ML-r2SCAN+rVV10 gives Zr-Hf-Al-Si-O-N glass (cation ratio Zr:Hf:Al:Si = 64:16:12:8, N/(N+O) = 0.3) (remark: a learned potential made the glass) a mass density (ρ) of 5.88 g/cm³.
ML-r2SCAN with HSE06 band edges predicts that the CuAl/In2AsP(110) metal-semiconductor junction (remark: this method failed a lab check) has an n-type Schottky barrier of -0.14 eV.
ML-r2SCAN+rVV10 gives Y2ZnAs2Se (No. 156) an estimated E_gap of 0.37 eV.
ML-DFT (r2SCAN) predicts that MgZn7Cd8Se8S8 (No. 29) (evaluated at temperature T = 300 K) has a lattice thermal conductivity κl in the absence of isotopic disorder of 5.0 W/m-K.
ML-r2SCAN+rVV10 gives Ge–Te–Se glass (17 at.% Ge, 14 at.% Te and 69 at.% Se) (remark: a learned potential made the glass) a tensile modulus of 14.0 GPa.
ML-DFT (r2SCAN) predicts that Rh8InAg2 (No. 12) has a ΔHf of 0.00 eV atom⁻¹.
ML-HSE06 + SOC predicts that the In0.625Al0.0625Ga0.3125As/In0.625Al0.3125Ga0.0625P heterojunction on a (110) GaAs0.5625Sb0.4375 substrate (remark: this method failed a lab check) has a VBO (In0.625Al0.0625Ga0.3125As relative to In0.625Al0.3125Ga0.0625P) of 0.57 eV.
ML-r2SCAN+rVV10 with HSE06 band edges gives Zr(0001)/CaZrO3(001) (orthorhombic perovskite structure) an n-type Schottky barrier of 0.88 eV.
ML-DFT (r2SCAN) gives Cu12Ni13Ir3Ru3 (No. 119) a shear modulus of 84 GPa.
ML-r2SCAN+rVV10 gives Cs2KTlCl6 (Fm-3m) an estimated E_gap of 2.90 eV.
ML-hybrid DFT (HSE06) gives Ca vacancy in CaSi(BO3)2 (R-3) (remark: further charges may be stable) an acceptor ionization energy (0/-) of 1.37 eV.
ML-DFT (r2SCAN) gives the (110) surface of Lu2Ru3B6 (No. 65) a workfunction of 3.83 eV.
ML-r2SCAN+rVV10 with HSE06 band edges predicts that a Se-on-Ge antisite (Se_Ge) in Sr2GeSe4 (No. 227) (at the allowed chemical potentials that minimize its formation energy) (remark: further charges may be stable) has a formation energy for EF in the middle of the band gap of 1.66 eV.
ML-DFT (r2SCAN) predicts that the (101) surface of TaSc12Sn3 (No. 47) has a workfunction of 3.36 eV.
ML-r2SCAN+rVV10 gives C10H6ClPuO2 (No. 122) a shear modulus of 8.8 GPa.
ML-r2SCAN+rVV10 gives C12H12SO6 (No. 14) an electron effective mass of 7.5 m_0.